These notes report only estimates from a machine-learned model of what the named methods would give, not calculations or measurements. Some random noise has been added.

Next is the manganese interstitial at the interface of Si(111) with an overlayer of V3Pt (remark: an idealized interface), where surrogate DFT-r2SCAN puts the dopant segregation energy (best interface site relative to the semiconductor interior, negative if the interface is preferred) at about -1.6 eV.
We report the surrogate DFT-HSE06 binding energy (positive if they attract) (between neutral defects) for In on Si's site next to Re on Ge's site in zinc-blende SiGe (F-43m, an ordered alloy) as 0.1 eV.
Note that the surrogate DFT-HSE06 total binding energy (energy released on assembling the neutral cluster from isolated neutral defects) for the vacancy-dopant cluster PBeV in germanium (Ge) is 2.01 eV.
Within the surrogate DFT-HSE06 approximation, the pair binding energy for neutral defects (positive means attraction) for a defect pair of substitutional Si and substitutional Li in Ge takes the value about 0.2 eV.
System: Hf at an interstitial site complexed with a Be substitutional on Al in rhombohedral AlLaO3 (R-3c); functional: surrogate DFT-HSE06; binding energy (positive if they attract) (between neutral defects): about 8.4 eV.
What does surrogate r²SCAN+rVV10 give for the impurity-modified work of separation of Sr(111) on Al-terminated V2AlC(0001) with oxygen at a coverage of 1.29 ML trapped beneath the film (remark: this method has passed no lab check, and failed one on pairs that react)? about 0.8 J m-2.
